compound	space group	functional	vib. free energy (600 K) [meV per atom]
tetragonal LiAg3H3I4N3	#81	ML-r2SCAN+rVV10	-93
tetragonal AgInSnS4	#82	ML-r2SCAN	-166
trigonal Sr3MnNb2O9	#164	ML-r2SCAN+U	-84
orthorhombic CaGa2Te2Se2	#66	ML-r2SCAN+rVV10	-202
AlAsSe3	R-3	ML-r2SCAN+rVV10	-167
HfZr2Ni4Bi2Rh2	I-42m	ML-r2SCAN	-164
monoclinic Ag2In2SiS6	#9	ML-r2SCAN	-156
tetragonal BiAs2S4	#126	ML-r2SCAN	-168